Surrogate-model predictions

## orthorhombic CoGe2(110) with an orthorhombic LaRh(001) overlayer
estimated r²SCAN+rVV10 results
ideal work of separation (W_sep): 2.82 J m⁻²

## hexagonal MgMoN2(0001) with a hexagonal CuS(0001) overlayer
estimated r²SCAN+rVV10 results
remark: this method failed a lab check: work of separation
ideal work of separation (W_sep): 2.24 J m⁻²